Rough figures, taken from calculations and perturbed at random

approximate HSE06 predicts that the nearest-neighbour configuration of a vacancy on the Hf sublattice and one Li atom in an interstitial position in baddeleyite-type HfO2 (remark: the host may rearrange around v_Hf–Li_i(+2); a lower state of v_Hf–Li_i(+2) may be missing; v_Hf(+1) can rearrange into a lower defect; the host may rearrange around v_Hf(+1); a lower state of v_Hf(+1) may be missing) has a binding energy (positive if they attract) (v_Hf(+1) + Li_i(+1) → v_Hf–Li_i(+2)) of 1.49 eV.
approximate HSE06 gives the C_Si-Fe_i pair in diamond cubic Si a neutral binding energy of 0.24 eV.